Estimated by a model fitted to DFT

crystal, system, theory, binding energy for (Va_Mg-Cu_i)^{+1} formed from Va_Mg^{-1} + Cu_i^{+2} (isolated defects minus complex) [eV]
MgO, copper–vacancy complex (Cu_i–Va_Mg), surrogate HSE06 hybrid DFT, 3.48